# Predictions of a model fitted to DFT for materials that may not exist

cubic MgRh2O4(100) covered by fluorite-type PtIn2(110)
functional: ML-r2SCAN+rVV10 with HSE06 band edges
remark: this method failed a lab check
electron barrier: 1.74 eV

GeP10Ir3Au in Pmn21
functional: ML-r²SCAN
estimated band gap: 0.20 eV

trigonal lanthanum oxide (01-11) covered by monoclinic Ti8Se3(20-1)
functional: ML-r2SCAN+rVV10 with HSE06 band edges
remark: this method failed a lab check
electron barrier: 1.01 eV

rhombohedral CuAuO2 in R-3m, No. 166
functional: ML-r²SCAN
bulk modulus: 171 GPa